Rough figures, taken from calculations and perturbed at random

[approximate DFT-HSE06] AlN (aluminum nitride), germanium–nitrogen defect pair (Ge_Al–N_i): association energy for (Ge_Al-N_i)^0 formed from Ge_Al^+ + N_i^- (energy released on pairing) = 0.97 eV
[approximate DFT-HSE06] o-hafnium oxide (Pca2_1), lanthanum–yttrium defect pair (La_Hf–Y_Hf) (remark: the host may rearrange around La_Hf–Y_Hf(+2); the host may rearrange around La_Hf–Y_Hf(+1)): charge-state transition level (+/2+) referenced to the VBM = -0.15 eV
[approximate DFT-HSE06] α-quartz silica, arsenic–fluorine defect pair (As_Si–F_i): charge-state transition level (0/+) under the CBM = 7.02 eV
[approximate DFT-HSE06] 4H-silicon carbide, phosphorus–oxygen defect pair (P_C–O_i) (remark: P_C–O_i(+1) is lower with its parts further apart): association energy for (P_C-O_i)^+ formed from P_C^+ + O_i^0 (energy released on pairing) = -0.27 eV